{"compound": "ZnPd₈", "space_group": "P3", "method": "ML-r2SCAN", "ħω_p,min [eV]": 4.4}
{"compound": "CaRhAl₅", "space_group": "P4/mmm", "method": "ML-r2SCAN", "ħω_p,min [eV]": 4.2}
{"compound": "MgIr₉In₂", "space_group": "P4/mmm", "method": "ML-r2SCAN", "ħω_p,min [eV]": 3.8}
{"compound": "Ta4Mo5", "space_group": "I4/mmm", "method": "ML-r2SCAN", "ħω_p,min [eV]": 5.9}
{"compound": "CrFe3Zn2", "space_group": "Cmmm", "method": "ML-r2SCAN", "ħω_p,min [eV]": 2.6}
{"compound": "ordered Al₆.₅In₆.₅Ni₃", "space_group": "P4₂/nmc", "method": "ML-r2SCAN", "ħω_p,min [eV]": 3.5}
{"compound": "Mg2Pd4Rh3", "space_group": "C2/m", "method": "ML-r2SCAN", "ħω_p,min [eV]": 2.6}
{"compound": "Pd₃Ga₃In", "space_group": "R3̄m", "method": "ML-r2SCAN", "ħω_p,min [eV]": 5.8}
{"compound": "ErMn₄Sn₂Pt₃", "space_group": "P4/mmm", "method": "ML-r2SCAN", "ħω_p,min [eV]": 2.1}
{"compound": "CaTi5Ag6", "space_group": "Immm", "method": "ML-r2SCAN", "ħω_p,min [eV]": 2.0}
{"compound": "Y5VSn2", "space_group": "P-4m2", "method": "ML-r2SCAN", "ħω_p,min [eV]": 1.3}
{"compound": "Ca₂RhCu₆Zn", "space_group": "C2/m", "method": "ML-r2SCAN", "ħω_p,min [eV]": 3.3}
{"compound": "MnCu₂Pt₃", "space_group": "Cmmm", "method": "ML-r2SCAN", "ħω_p,min [eV]": 4.4}
{"compound": "V2Ru3Cu", "space_group": "Cmmm", "method": "ML-r2SCAN", "ħω_p,min [eV]": 3.1}
{"compound": "Mn₂Se₃", "space_group": "R3̄", "method": "ML-r2SCAN", "ħω_p,min [eV]": 1.7}
{"compound": "La4MnAs2S", "space_group": "P2/m", "method": "ML-r²SCAN+rVV10", "ħω_p,min [eV]": 1.4}